Sc2SnTe (space group Cmcm, orthorhombic), neutral Te vacancy (VTe) by ML-r2SCAN+rVV10 => change of the net moment by a vacancy 0.00 μB
SrSe(100)/BaCu2S2(101) heterointerface by ML-r2SCAN+rVV10 with HSE06 band edges => conduction offset (film less substrate) 0.2 eV
Nb6Ga2N (space group I4/mmm), (101) surface by ML-DFT-r2SCAN => tensile surface stress averaged over directions 2.0 N/m
Cs3Rb2In5S10 (space group P21) by ML-r2SCAN+rVV10 shifted to the HSE06 gap => onset of direct absorption at 10 per μm 3.9 eV